These calculated values have been blurred a little, so none is exact

At the approximate HSE06 level, C on the O site next to a Zn atom occupying an Al site in alpha-Al2O3 (remark: C_O–Zn_Al(+5) may not be converged; the host may rearrange around C_O–Zn_Al(+5); C_O(+6) may not be converged) shows a binding energy associated with C_O(+6) + Zn_Al(-1) → C_O–Zn_Al(+5) of 3.52 eV.
At the approximate HSE06 level, La occupying one Hf site and substitutional Ca on the Hf site side by side in monoclinic HfO2 (remark: the host may rearrange around Ca_Hf–La_Hf(0); the host may rearrange around Ca_Hf(0)) shows a binding energy (positive if they attract) (between neutral defects) of 0.65 eV.